Machine-learning estimates, not calculations

{"formula": "HfSiO4", "sg": "I41/amd", "case": "nearest-neighbour configuration of I on the O sublattice and one Ga atom in place of a host Si atom", "xc": "surrogate HSE06", "binding energy of the pair in charge state +4 [eV]": 2.31}
{"formula": "2H-MoS2", "case": "nearest-neighbor pair of magnesium replacing a molybdenum atom and fluorine substituting for sulfur", "xc": "ML-estimated HSE06", "charge-neutral pair binding energy [eV]": 2.15}
{"formula": "wurtzite BeO", "case": "nearest-neighbor pair of W replacing a Be atom and a Te_O substitution", "xc": "surrogate HSE06", "binding energy for Te_O(+1) + W_Be(+3) → Te_O–W_Be(+4) [eV]": -0.82}
{"formula": "wurtzite AlN", "case": "As substituting for N paired with substitutional As on the N sublattice", "xc": "surrogate HSE06", "energy gain upon As_N(+1) + As_N(+2) → As_N–As_N(+3) [eV]": 0.98}
{"formula": "diamond (C)", "case": "single Cl atom replacing C directly beside interstitial H", "xc": "ML-predicted HSE06", "reaction energy gain for Cl_C(0) + H_i(0) → Cl_C–H_i(0) [eV]": 3.66}
{"formula": "In0.5Ga0.5As, with In and Ga in alternate (001) planes (the real alloy is mostly random)", "case": "O_As-W_Ga complex", "xc": "ML-estimated HSE06", "pair binding energy for a Fermi level at mid-gap [eV]": 0.04}
{"formula": "rhombohedral LaAlO3", "case": "N_O-Sn_La pair", "xc": "ML-estimated HSE06", "Fermi-level-dependent binding energy at the conduction band's bottom [eV]": 0.14}
{"formula": "bixbyite Y2O3", "case": "Ag_Y-H_i complex", "xc": "ML-predicted HSE06", "energy gain upon Ag_Y(-2) + H_i(-1) → Ag_Y–H_i(-3) [eV]": -0.4}